Rough figures, taken from calculations and perturbed at random

Formula & Case & Method & Binding energy (positive if they attract) (Sc_Hf(-1) + v_O(0) → Sc_Hf–v_O(-1)) [eV] \\
\hline
baddeleyite-type hafnium oxide & complex formed by Sc on the Hf site and an O vacancy defect (ScHf–VO) & approximate HSE06 & 0.25 \\